Q: What does ML-r²SCAN+U shifted to the HSE06 gap give for SrMn2(AsO4)2 [R-3]?
A: The direct-transition absorption onset at α = 1 × 10⁴ cm⁻¹ is 4.57 eV.

Q: What does ML-r²SCAN+U+rVV10 shifted to the HSE06 gap give for Cs3Dy2I9 [R-3c]?
A: The Δn (long-wavelength limit) is 0.0131.